Estimates, from a fitted model

- Fe1 O3 P1: ML-estimated bulk modulus ~ 92 gigapascals
- Pt1 Tl1: ML-estimated average atomic volume ~ 21 Å^3